Estimates from a network trained on simulations for known or invented materials (not calculations):

compound	symmetry	case	theory	result
CaLaAg4	F-43m	La_Ag + Ag_La antisite pair, charge: 0	ML-DFT (r2SCAN)	formation energy of a close antisite pair 1.54 eV
BeO(10−10)–Pt(001) interface	-	-	ML-r2SCAN+rVV10 with HSE06 band edges	E_c − E_F at the interface 6.06 eV